Estimates from a network trained on simulations for materials that may not exist (not first-principles results)

formula; space group; functional; remark; result
HfRu2Se6; Pbca; ML-r²SCAN+rVV10; -; Drude plasma frequency 0.87 eV
Si0.77Al0.19Sr0.04O1.599N0.178 glass; -; ML-DFT (r2SCAN); a learned potential made the glass; predicted band gap including tail states 4.11 eV